At the ML-r²SCAN level, a (1 0 1)-oriented Lu₄Ca₂GeSe₅ surface (P2/m) shows a surface energy γ of 0.62 J m-2. At the ML-r²SCAN level, the (010) surface of Mg4TaN4 (P-1) shows an adsorption energy E_ads of H at the r2SCAN level of -0.79 eV. At the ML-r²SCAN+rVV10 level, the (100) surface of H3TiSe4 (P-43m) shows a surface energy γ of 0.17 J m-2. According to ML-r²SCAN+rVV10, a-Ta₂O₅-ZrO₂ (molar ratio 65.3:34.7) (remark: a learned potential made the glass) has a formation energy relative to the pure elements of -3.15 eV atom⁻¹. According to ML-r²SCAN, BaScGe4N7 (P63mc) has a hole effective mass of 2.07 m_e. According to ML-r²SCAN, LiLa2ScTe4S (P-1) has an incompressibility of 44.3 GPa. At the ML-r²SCAN+rVV10 level, In₄Sb₆S₁₈ (P2₁/c) shows an average electron effective mass of 0.83 m_e. At the ML-HSE level, F on O's site in TaVO5 (P21/c) (remark: further charges may be stable) shows a (0/+1) CTL above the VBM of 3.04 eV.